Approximate values from a learned model for real and hypothetical materials.

When As incorporated on the S sublattice in tetragonal PdS in #84 is calculated with ML-DD-RSH-CAM (remark: further charges may be stable), the ε(+/0) − Ev is 0.5 eV.
We ran ML-r2SCAN with HSE06 band edges on interstitial H in B6O in R-3m (remark: further charges may be stable) and found that its ε(+/0) − Ev is 2.6 eV.
When a Ti antisite on the Cs site in triclinic Cs7KTi4P16O52 in #1 is calculated with ML-r2SCAN with HSE06 band edges (remark: further charges may be stable), the ε(+/0) − Ev is 3.7 eV.
When a Ge monovacancy in triclinic Pb3ZrGe2O9 in #2 is calculated with ML-HSE06 (remark: further charges may be stable), the ε(+/0) − Ev is 0.9 eV.
We ran ML-r2SCAN with HSE06 band edges on N incorporated on the O sublattice in orthorhombic SrO3 in #41 (remark: further charges may be stable) and found that its ε(+/0) − Ev is 1.1 eV.
When the H interstitial in orthorhombic CdZnSn2N4 in #31 is calculated with ML-r2SCAN with HSE06 band edges (remark: further charges may be stable), the ε(+/0) − Ev is 1.0 eV.
We ran ML-r2SCAN+rVV10 with HSE06 band edges on Mg incorporated on the Na sublattice in orthorhombic Na5MnS4 in #59 (remark: further charges may be stable) and found that its ε(+/0) − Ev is 1.4 eV.
We ran ML-r2SCAN+rVV10 with HSE06 band edges on Ga on As's site in Cs3K9Ga4As8 in I-4 (remark: further charges may be stable) and found that its ε(+/0) − Ev is 0.3 eV.
When the H interstitial in triclinic MnMo2Se4 in #2 is calculated with ML-r2SCAN with HSE06 band edges (remark: further charges may be stable), the ε(+/0) − Ev is 0.8 eV.
We ran ML-HSE06 on a F monovacancy in rhombohedral ErOF in #166 (remark: further charges may be stable; 4f levels left out) and found that its ε(+/0) − Ev is 5.4 eV.
We ran ML-r2SCAN with HSE06 band edges on Zr on Dy's site in Dy2O3 in Ia-3 (remark: further charges may be stable; 4f levels left out) and found that its ε(+/0) − Ev is 4.8 eV.
We ran ML-r2SCAN with HSE06 band edges on the Ir interstitial in rhombohedral In2O3 in #167 (remark: further charges may be stable) and found that its ε(+/0) − Ev is 2.6 eV.
When O on N's site in Zn4ZrN4 in P-1 is calculated with ML-r2SCAN with HSE06 band edges (remark: further charges may be stable), the ε(+/0) − Ev is 1.9 eV.
When the H interstitial in monoclinic V2WO8 in #8 is calculated with ML-DD-RSH-CAM (remark: further charges may be stable), the ε(+/0) − Ev is 2.4 eV.
When a N antisite on the Hf site in tetragonal BaHfN2 in #129 is calculated with ML-r2SCAN with HSE06 band edges (remark: further charges may be stable), the ε(+/0) − Ev is 1.0 eV.
We ran ML-r2SCAN with HSE06 band edges on Si incorporated on the Hf sublattice in tetragonal BeHfN2 in #122 (remark: further charges may be stable) and found that its ε(+/0) − Ev is 0.4 eV.
We ran ML-r2SCAN with HSE06 band edges on a Zn antisite on the Se site in monoclinic SrZn2Se3 in #9 (remark: further charges may be stable) and found that its ε(+/0) − Ev is 1.5 eV.
When an O monovacancy in triclinic GaSnTaO6 in #2 is calculated with ML-HSE06 (remark: further charges may be stable), the ε(+/0) − Ev is 3.0 eV.
When O on Sb's site in TaRuSb in F-43m is calculated with ML-r2SCAN with HSE06 band edges (remark: further charges may be stable), the ε(+/0) − Ev is 0.3 eV.
When F incorporated on the O sublattice in monoclinic BiMgVO5 in #14 is calculated with ML-HSE06 (remark: further charges may be stable), the ε(+/0) − Ev is 2.9 eV.
When Y incorporated on the Cd sublattice in rock salt CdO is calculated with ML-HSE06 (remark: further charges may be stable), the ε(+/0) − Ev is 0.9 eV.
When Mg incorporated on the B sublattice in hexagonal Ba3(BO3)As in #194 is calculated with ML-DD-RSH-CAM (remark: further charges may be stable), the ε(+/0) − Ev is 0.2 eV.
When Al on Mg's site in MgTi2O2(PO4)2 in P21/c is calculated with ML-r2SCAN with HSE06 band edges (remark: further charges may be stable), the ε(+/0) − Ev is 4.0 eV.
We ran ML-r2SCAN with HSE06 band edges on interstitial O in hexagonal AlInO3 in #185 (remark: further charges may be stable) and found that its ε(+/0) − Ev is 1.1 eV.
We ran ML-r2SCAN with HSE06 band edges on F on Se's site in Th2Se5 in Pbcn (remark: further charges may be stable) and found that its ε(+/0) − Ev is 1.0 eV.
We ran ML-DD-RSH-CAM on a P monovacancy in cubic Zn3P2 in #206 (remark: further charges may be stable) and found that its ε(+/0) − Ev is 0.9 eV.
We ran ML-HSE06 on a Cs monovacancy in tetragonal Cs3Ga2AlTe6 in #119 (remark: further charges may be stable) and found that its ε(+/0) − Ev is 0.1 eV.
When La incorporated on the Ba sublattice in monoclinic Ba2PtSiO6 in #14 is calculated with ML-DD-RSH-CAM (remark: further charges may be stable), the ε(+/0) − Ev is 3.3 eV.
When a Ti antisite on the N site in tetragonal BeTiN2 in #122 is calculated with ML-r2SCAN with HSE06 band edges (remark: further charges may be stable), the ε(+/0) − Ev is 2.6 eV.
When Pr on Sr's site in Sr2GaTaO6 in I4/m is calculated with ML-r2SCAN with HSE06 band edges (remark: further charges may be stable; 4f levels left out), the ε(+/0) − Ev is 5.0 eV.
We ran ML-r2SCAN+rVV10 with HSE06 band edges on Dy incorporated on the Ba sublattice in tetragonal Ba4Bi2O in #107 (remark: further charges may be stable; 4f levels left out) and found that its ε(+/0) − Ev is 1.1 eV.
When Sm incorporated on the Sr sublattice in monoclinic SrGa2O4 in #14 is calculated with ML-DD-RSH-CAM (remark: further charges may be stable; 4f levels left out), the ε(+/0) − Ev is 6.4 eV.